These calculated values have been blurred a little, so none is exact.

Note on Au migration by the interstitial mechanism in ZnSe (F-43m, zinc-blende, charge +1): migration barrier in all three dimensions with approximate DFT-r2SCAN is about 0.27 eV.
In approximate DFT-r2SCAN, the migration barrier in all three dimensions associated with interstitial fluorine diffusion in cadmium(II) telluride (charge state -1) is 1.35 eV.
Within approximate DFT-HSE06, the Em along [0 1 0] for Mg migration by the interstitial mechanism in InGaZnO4 (P2/m, ordered crystalline, charge +2) comes to about 1.0 eV.
According to approximate DFT-HSE06, the E_mig within the (1 0 0) plane for interstitial ruthenium diffusion in zirconium(IV) oxide (P2_1/c, monoclinic, charge state +1, unpaired electrons: 1) equals 3.18 eV.
The table lists the approximate DFT-HSE06 E_mig within the (0 0 1) plane for interstitial tantalum diffusion in tin(II) oxide (P4/nmm, tetragonal, charge state +3) (remark: r2SCAN's barrier changed by +0.70 eV from the smaller supercell to the larger, so it may not be converged in the cell's size) as 2.30 eV.
At the approximate DFT-r2SCAN level, the Em along [0 0 1] for Na migration by the interstitial mechanism in GeO2 (P3121, α-quartz, charge +1) (remark: 1 of the search's elastic bands or relaxations gave no result, which could hide a lower path) is about 0.33 eV.
With exchange and correlation described by approximate DFT-r2SCAN, the E_mig within the (0 0 1) plane for F migration by the interstitial mechanism in Al2O3 (R-3c, corundum, charge +1) (remark: At the highest saddle the closed shell isn't the lowest electronic state) is 2.14 eV.
If you need the Em along [0 1 0] for As migration by the interstitial mechanism in InGaZnO4 (P2/m, ordered crystalline, charge +3), approximate DFT-HSE06 gives about 1.6 eV.
Approximate DFT-r2SCAN predicts the migration barrier in all three dimensions for Na migration by the interstitial mechanism in GaP (F-43m, zinc-blende, charge +1) to be about 1.34 eV.
When W migration by the interstitial mechanism in Ge (Fd-3m, diamond-cubic, charge 0) (remark: At the highest saddle the closed shell isn't the lowest electronic state; If the spin changes on the way, to 2 unpaired electrons, the barrier in r2SCAN in the smaller cell could be as low as 0.76 eV; If the spin changes on the way, to 4 unpaired electrons, the barrier in r2SCAN in the smaller cell could be as low as 0.84 eV) is treated with approximate DFT-HSE06, the migration barrier in all three dimensions is 1.09 eV.
The migration barrier in all three dimensions obtained with approximate DFT-r2SCAN for Ni migration by the interstitial mechanism in CaF2 (Fm-3m, fluorite-type, charge 0) is about 0.89 eV.
What does approximate DFT-r2SCAN give for the Em along [0 0 1] of He migration by the interstitial mechanism in ZrSiO4 (I41/amd, zircon-type, charge 0)? 0.2 eV.
